Machine-learning estimates, not calculations

formula  symmetry  case  functional  remark  result
hexagonal La2O3  -  nearest-neighbor pair of an oxygen vacancy and copper on the lanthanum site  ML-HSE06  shallow levels aren't counted  transition level above valence band (-2/-3) 5.04 eV
2H-MoS2  P63/mmc  one Al atom in place of a host Mo atom immediately neighbouring the Cl_S substitutional defect  surrogate HSE06  shallow levels aren't counted  E_C − ε(0/-1) 1.41 eV
bixbyite Y2O3  -  Fe replacing an Y atom next to a Zr atom occupying an Y site  ML-predicted HSE06  -  binding energy of the neutral pair 2.46 eV
wurtzite GaN  -  Mn on Ga's site next to interstitial Ni  estimated HSE06  shallow levels aren't counted  energy of the +2/+1 transition above the valence band top 0.52 eV
hexagonal BN  -  N vacancy immediately neighbouring one Zr atom in place of a host B atom  ML-predicted HSE06  -  binding energy of the complex formed via Zr_B(+1) + v_N(0) → Zr_B–v_N(+1) 3.48 eV
4H-SiC  P63mc  In on C's site next to interstitial vanadium (V, which isn't a vacancy)  surrogate HSE  -  pair binding energy (> 0 is attractive) for (In_{C}-vanadium_{i})[+3] formed from In_{C}[+1] + vanadium_{i}[+2] 0.92 eV
HfSiO4  I41/amd  nearest-neighbour pair of Sr on the Hf sublattice and an interstitial Cu atom  ML-HSE06  -  binding energy with the Fermi level at the conduction band's bottom -0.25 eV
alpha-quartz SiO2  P3221  Cu interstitial paired with a K atom at an interstitial site  ML-estimated HSE06  -  binding energy with pair and constituents neutral 4.17 eV
wurtzite ZnO  P63mc  Ti occupying one Zn site immediately neighbouring substitutional Cl on the O site  ML-HSE06  shallow levels aren't counted  energy of the +3/+2 transition above the valence band top 1.78 eV
Hf0.5Zr0.5O2 in hafnia's polar orthorhombic form, with Hf and Zr in alternate (001) planes  -  nearest-neighbour configuration of Li on the Hf sublattice and Ga substituting for Hf  surrogate HSE06  -  binding energy of the neutral pair 1.18 eV
diamond  -  interstitial Zn atoms with charge +2  ML-r2SCAN  -  long-range migration barrier 1.31 eV
monoclinic ZrO2  P21/c  Ca-on-Zr substitution directly beside S on the O sublattice  ML-estimated HSE06  shallow levels aren't counted  0/-2 charge-state transition energy above the VBM 2.51 eV